Approximate values from a learned model for known or invented materials (not simulated directly):

We ran ML-r²SCAN+rVV10 and r²SCAN on CsRb5BaSi8O20 (space group P1) and found that its largest longitudinal e is 0.18 C/m².

When orthorhombic NiTa2F12 (space group No. 25) is calculated with ML-r²SCAN+U and HSE06, the largest longitudinal e is 0.07 C/m².

When monoclinic KYSiSe4 (space group No. 4) is calculated with ML-r²SCAN+rVV10 and r²SCAN, the largest longitudinal e is 0.32 C/m².

We ran ML-r²SCAN on hexagonal NaSc3GeSe7 (space group No. 173) and found that its largest longitudinal e is 1.25 C/m².

We ran ML-r²SCAN on rhombohedral KZn2(BO3)F2 (space group No. 155) and found that its largest longitudinal e is 0.14 C/m².

When monoclinic Na3Li3Zr3Sn6N10 (space group No. 8) is calculated with ML-r²SCAN, the largest longitudinal e is 0.78 C/m².

We ran ML-r²SCAN+U and HSE06 on tetragonal Lu4Mn4Sn3Ge3W3O28 (space group No. 111) and found that its largest longitudinal e is 0.41 C/m².

We ran ML-r²SCAN+rVV10 and r²SCAN on orthorhombic Pb15HfO17 (space group No. 25) and found that its largest longitudinal e is 0.24 C/m².

When tetragonal CrTaO4 (space group No. 109) is calculated with ML-r²SCAN+U and HSE06, the largest longitudinal e is 0.55 C/m².

We ran ML-r²SCAN on HfZrTa2P6O24 (space group Cm) and found that its largest longitudinal e is 0.11 C/m².

We ran ML-r²SCAN+rVV10 and r²SCAN on tetragonal In2TeSe2 (space group No. 109) and found that its largest longitudinal e is 0.15 C/m².

When Mg(AsF6)2 (space group P1) is calculated with ML-r²SCAN+rVV10 and r²SCAN, the largest longitudinal e is 0.09 C/m².

When trigonal SrScMn2As2O12 (space group No. 157) is calculated with ML-r²SCAN+U and HSE06, the largest longitudinal e is 0.24 C/m².

When GaAlSb2 (space group I-42d) is calculated with ML-r²SCAN, the largest longitudinal e is 0.16 C/m².

We ran ML-r²SCAN and HSE06 on Mg2NiWN4 (space group I-42m) and found that its largest longitudinal e is 0.45 C/m².

We ran ML-r²SCAN+rVV10 and r²SCAN on Cu2InAlS4 (space group I-42m) and found that its largest longitudinal e is 0.28 C/m².